# Learned estimates of DFT results for materials that may not exist (not calculations)

ML-r2SCAN gives Y2MgIn2Cl8F2 (space group Pnma) a hole mass (along c) of 3.9 m_e.

ML-r2SCAN predicts that LaAl7Cd4S16 (space group R-3c) has a hole mass (along c) of 2.66 m_e.